Within ML-r²SCAN, S4TbTl5(0 0 1) surface (C2/m, #12) is found to have a specific surface energy of 0.1 J/m^2.

AsBi2Mo7PTa7 (P1, #1) was studied in ML-HSE, where its estimated energy band gap equals 0.0 eV.

Within ML-r2SCAN with HSE06 band edges, interstitial La in LaAuSe2 (P21/c) (remark: further charges may be stable) is found to have a (-1/0) CTL above the VBM of 1.5 eV.

Within ML-HSE, Fr15H5C28N4O16 (Cc) is found to have a clamped-ion dielectric permittivity ε(∞) of 2.7.

Si0.09375Ge0.90625/AlAs0.625P0.375 on InP(001) was studied in ML-HSE06 with spin–orbit coupling (remark: this method failed a lab check), where its valence-band edge of the first layer above that of the second layer equals 1.2 eV.

Within ML-r²SCAN, the (110) surface of Zr4GaGe7 (Pmm2) is found to have a specific surface energy of 1.3 J/m^2.

Ca(001) on top of rutile-type IrO2(101) was studied in ML-r2SCAN+rVV10 (remark: this method failed a lab check), where its work of separation W_sep equals 3.9 J/m^2.

CaCoPt3Sr3Zn2(0 1 0) surface (Pm, #6) was studied in ML-GGA-PBEsol, where its specific surface energy equals 0.8 J/m^2.

Within an ML model of a dielectric-dependent hybrid with spin–orbit coupling, the PbHfO3–BaTiO3 heterointerface, coherently strained to (001)-oriented Sr0.5Pb0.5HfO3 (remark: this method failed a lab check) is found to have a valence-band edge of the first layer above that of the second layer of 0.4 eV.

Within ML-r²SCAN, Ge3HfO8(1 1 1) surface (P2/m, #10) is found to have an IP of 7.9 eV.

The (101) surface of In4AsP3 (Amm2) was studied in ML-r²SCAN, where its IP equals 5.3 eV.

Within ML-r²SCAN, an amorphous SiO2/HfO2 gate stack with 50% Ba–50% Rb oxide dipole layer (remark: a learned potential made the glass; this method failed a lab check; the HfO2 is largely crystalline) is found to have a threshold voltage shift ΔV_th of -1.80 V.